README: all listed values are machine-learned estimates of what the stated method would give and should not be cited as calculations or measurements. Some random noise has been added.

Going by estimated r2SCAN meta-GGA, the interfacial segregation energy (energy at the preferred interface site, taking the semiconductor interior as zero) for an extra Ta atom between lattice sites at the plane of contact between lead and silicon (100) (remark: an idealized interface) should be -0.7 eV.
The energy of segregation (dopant at the optimal interface site minus dopant in the semiconductor) for scandium monosilicide on SiGe (100) with substitutional C at the interface (remark: an idealized interface), according to estimated r2SCAN meta-GGA, is -1.11 eV.
Our estimated HSE06 hybrid DFT estimate of the pairing energy (energy cost of separating the pair) for neutral defects for the N-Si pair (N_i–Si_O) in rutile (TiO2) is about 5.0 eV.
Based on estimated r2SCAN meta-GGA, the dopant segregation energy (positive if the dopant prefers the semiconductor interior to every interface site) for substitutional S at the buried interface of Sr₅Ge₃ (relaxed from COD 8101451)-covered germanium (110) (remark: an idealized interface) is estimated at -4.6 eV.
According to estimated HSE06 hybrid DFT, the stepwise interstitial binding energy for the Cr interstitial attached to the vacancy-centred Si2V cluster in diamond-cubic Ge (remark: all defects neutral) equals 3.9 eV.
The table lists the estimated r2SCAN meta-GGA segregation energy for the Fe_i defect located at the silicon (111)/LaRh₃ boundary (remark: an idealized interface) as about -1.7 eV.
The predicted capture energy (drop in energy on adding one neutral interstitial to the neutral cluster) for an extra N atom between lattice sites attached to the dopant-decorated vacancy MgV in diamond-cubic Ge (Fd-3m), using estimated HSE06 hybrid DFT, is about 3.27 eV.
In estimated r2SCAN meta-GGA, the separation energy per unit area (after relaxation, impurity kept on the side that minimizes the energy) associated with tin (100)/Al-terminated vanadium aluminum carbide (0001) with C at 12.2 atoms per nm² between film and substrate (remark: not checked against measurements) is about 0.1 J m⁻².
For one O atom in an interstitial position located at the silicon (100)/niobium nitride boundary (remark: an idealized interface), the estimated r2SCAN meta-GGA energy of segregation (dopant at the optimal interface site minus dopant in the semiconductor) is about -1.19 eV.
Turning to an overlayer of palladium (001) on niobium nitride (001) with F impurities at 1.0e15 cm⁻² at the buried interface (remark: this method has passed no lab check, and failed one on pairs that react), the estimated r2SCAN+rVV10 interfacial work of separation amounts to about 0.5 J m⁻².
We report the estimated r2SCAN meta-GGA segregation energy (energy change on moving the dopant from inside the semiconductor to its most stable interface site) for one Sb atom in place of a host Ge atom placed at the magnesium-on-germanium (100) interface (remark: an idealized interface) as -1.03 eV.
For the association energy for neutral defects (positive = bound) for a complex of C incorporated on the N sublattice and P incorporated on the N sublattice in AlN, the estimated HSE06 hybrid DFT value is 0.8 eV.
Result for the palladium (001)/bixbyite-type indium oxide (110) stack with F at 2.8 atoms per nm² between the layers (remark: not checked against measurements), estimated r2SCAN meta-GGA level, film-substrate work of separation (including relaxation, with the impurity remaining on the surface where it is more stable): 1.1 J m⁻².
Result for substitutional Mg on the Si site where nickel germanide meets SiGe (110) (remark: an idealized interface), estimated r2SCAN meta-GGA level, segregation energy (final minus initial energy as the dopant leaves the semiconductor interior for the best interface site): -2.6 eV.
Modelling the a-Y₂Zr₂O₇/Si₃Ge (001) heterointerface hosting Te occupying one Si site (remark: an idealized interface; a learned potential made the glass) with estimated r2SCAN meta-GGA, one finds that the segregation energy is -1.0 eV.
